compound & theory & interface energy [J/m²] \\
\hline
GaN (0001) contacted by ZrIr2 & ML-r2SCAN meta-GGA & 1.16 \\
H-terminated diamond (110) contacted by Ir2Si & ML-r2SCAN meta-GGA & 0.89 \\
Ni2Si on Ga2AsSb(001) & ML-r2SCAN meta-GGA & 1.28 \\
InAlP2 (001) contacted by Ta2AlC & ML-r2SCAN meta-GGA & 0.55 \\
BAs (110) contacted by PtSi & ML-r2SCAN meta-GGA & 1.16 \\
GaN (000-1) contacted by TaC & ML-r2SCAN meta-GGA & -0.25 \\
4H-SiC (0001) contacted by Ga & ML-r2SCAN meta-GGA & 1.47 \\
LaSi on AlN(10-10) & ML-r2SCAN meta-GGA & 1.62 \\
SiGe (110) contacted by Mg2Au & ML-r2SCAN meta-GGA & 0.80 \\
AlP (001) contacted by Ni2B & ML-r2SCAN meta-GGA & 1.24 \\
Si (111) contacted by RhO2, with S segregated at the interface & ML-r2SCAN meta-GGA & -6.03 \\
GaN (0001) contacted by Yb & ML-r2SCAN meta-GGA & 0.02 \\
La4Rh3 on Si(111) & ML-r2SCAN meta-GGA & -0.46 \\
β-Ga2O3 (001) contacted by V3Pt & ML-r2SCAN meta-GGA & 0.44 \\
Ge (111) contacted by ErAs & ML-r2SCAN meta-GGA & 0.62 \\
C49-TiSi2 on O-terminated diamond(111) & ML-r2SCAN meta-GGA & -5.16 \\
Ga2AsSb (001) contacted by V3Pt & ML-r2SCAN meta-GGA & 0.98 \\
CdS (000-1) contacted by Ti5Ge3 & ML-r2SCAN meta-GGA & -0.47 \\
InP (110) contacted by HfN & ML-r2SCAN meta-GGA & 1.29 \\
W2B on Cd2SeTe(001) & ML-r2SCAN meta-GGA & 1.98 \\
InP (001) contacted by TaSi2 & ML-r2SCAN meta-GGA & 1.41 \\
Si (001) contacted by YPt2, with Zn segregated at the interface & ML-r2SCAN meta-GGA & 0.09 \\
RhBi on CdTe(001) & ML-r2SCAN meta-GGA & 0.50 \\
CdZnTe2 (001) contacted by ScRu & ML-r2SCAN meta-GGA & -0.30 \\